Within ML-r2SCAN, hexagonal CuLiSb (P6_3mc) is found to have a formation energy of -0.30 eV/atom.
Within ML-r2SCAN, tungsten-silicon glass (50 at.% W and 50 at.% Si) (remark: a learned potential made the glass) is found to have a density of 11.57 g/cm³.
Within ML-r2SCAN, the (001) face of monoclinic Ge5IrPd14Se6 (Cm) is found to have a surface energy of 0.40 J/m2.
monoclinic NiSc3Si3 (C2/m) was studied in ML-r2SCAN+rVV10, where its estimated band gap equals 0.00 eV.
tetragonal Cu2HfS4Zn (I-42m) was studied in ML-r2SCAN, where its static dielectric constant equals 9.7.
The (110) surface of Sr5Se4S (Immm) (from the bulk band edges) was studied in ML-HSE06, where its ionization potential equals 5.11 eV.
Within ML-r2SCAN+U and HSE06, monoclinic O6PtSrY2 (P2_1/c) is found to have a static dielectric constant of 15.5.
a-Ta0.9Pr0.1O2.4/4H-SiC was studied in ML-r2SCAN with hybrid band edges (remark: a learned potential made the glass; this method failed a lab check; 4f levels left out), where its electron barrier equals 0.36 eV.
monoclinic Ca7Ge3N2 (C2/m) was studied in ML-r2SCAN, where its plasma frequency equals 1.80 eV.
orthorhombic Co3CrGeMnPt6 (Cmmm) was studied in ML-r2SCAN, where its shear modulus equals 92 GPa.
tetragonal C3Sc3Y (I4_122) was studied in ML-r2SCAN+rVV10, where its shear modulus equals 65 GPa.
A Dy atom occupying a La lattice site in cubic La2O7Pt2 (Fd-3m) was studied in an ML model of the study of a defect (r2SCAN, against HSE06's band edges) (remark: further charges may be stable), where its defect's formation energy in mid-gap, under the growth that favours it equals -0.03 eV.
Within ML-HSE06 + spin-orbit coupling, GaAs/In0.125Ga0.875As0.75Sb0.25 on GaAs(001) (remark: this method failed a lab check) is found to have a hole barrier from the first layer into the second of -0.44 eV.
The (001) surface of Hf3Ta3HC5 (Pmmn) was studied in ML-r2SCAN, where its work function equals 3.45 eV.
orthorhombic CaTa5Te4 (C222) was studied in ML-r2SCAN+rVV10, where its formation energy equals -0.51 eV/atom.
F on O's site in Mg4In2O7 (P-1) was studied in ML-r2SCAN with HSE06 band edges (remark: further charges may be stable), where its transition level above valence band (+1/0) equals 3.84 eV.
The (111) face of orthorhombic Ag3Pd5 (Cmmm) was studied in ML-r2SCAN, where its adsorption energy of CO by r2SCAN equals -2.05 eV.
In0.3125Al0.4375Ga0.25As0.625Sb0.375/AlxGa1−xSb (x = 0.25), pseudomorphic on GaAs0.375Sb0.625(110) was studied in ML-HSE06 + spin-orbit coupling (remark: this method failed a lab check), where its hole barrier from the first layer into the second equals -0.59 eV.
A Ni atom occupying an Al lattice site in tetragonal ordered In0.5Al0.5As (I-42d) (growth conditions most conducive to defect formation) was studied in ML-r2SCAN+rVV10 with HSE06 band edges (remark: further charges may be stable), where its formation energy with Fermi level in mid gap equals 1.46 eV.
Within ML-r2SCAN+rVV10, S0.41Ge0.39Si0.12Sb0.08 glass (remark: a learned potential made the glass) is found to have a formation energy of -0.22 eV/atom.
A Nd atom occupying a Ca lattice site in alpha-calcium silicon nitride (growth conditions most conducive to defect formation) was studied in ML-r2SCAN with HSE06 band edges (remark: further charges may be stable), where its formation energy with Fermi level in mid gap equals 0.13 eV.
The (0001) face of hexagonal hafnium(II) oxide (P-6m2) was studied in ML-PBEsol, where its work function equals 4.52 eV.
a HfN(100) contact to PtTe2 monolayer was studied in ML-r2SCAN+rVV10 with HSE06 band edges (remark: this method failed a lab check), where its electron barrier equals 0.69 eV.
Within ML-r2SCAN+rVV10, Pa-3 PdSb2(110) on Cmc21 Si2N2O(110) (remark: this method failed a lab check) is found to have a work of separation of 1.17 J/m².